Estimates, from a fitted model

Each compound, then its ML-estimated volume per atom [Å³]
H$_8$GaC$_5$NO 10.10
BaNdTe2PO6 18.11
KZnF$_4$ 14.14
SrCrSF 17.88
Lu$_2$MnCr$_2$Se$_2$O$_{14}$ 13.02
Rb$_2$Sn$_6$O$_{13}$ 14.29
Na$_3$Fe$_2$Se$_{1.2}$Te$_{2.8}$ 26.5
Sn$_3$Zn$_3$N 20.8
Ni2GdBP2O10 10.63
H$_4$Rb$_{0.6}$Li$_{1.4}$TiGe$_4$O$_{13}$ (space group P4nc, No. 104) 11.87
KCrTeO$_6$ (space group P2$_1$/c, No. 14) 15.01
Tc2O4.9S0.1F4 (space group P21/c) 14.60
Zn3SBr7 29.2
H$_4$SrNa$_4$SO$_4$ 13.88
PdGa2 16.74
KTeHBr$_4$O 27.4
Hf$_4$InCuCl$_4$O$_8$ 15.75
HoAl$_{2.94}$Si$_{0.06}$ 19.10
PrFeSbS 21.9
Lu$_3$(AsSe$_5$)$_2$ 25.4
CaPt$_3$Tl$_2$ 20.5
Gd$_2$NiS$_2$O$_{12}$ 12.81
Ba$_2$MnN$_3$ (space group P-1, No. 2) 18.21
CuS$_2$I 25.0
NiS$_2$O$_6$ 12.65
Al$_2$ErSi$_2$ 19.71
NaBiSiSe4 26.9
Tl$_5$AgAs$_6$Se$_{27}$ 27.7
Y3Al5 21.2
TiBiPt 20.7
Ta$_2$Te$_2$Se$_9$ 25.4
Fe$_{0.3}$V$_{0.7}$H$_7$C$_6$N$_2$ClO$_3$ (space group P2$_1$/c, No. 14) 11.51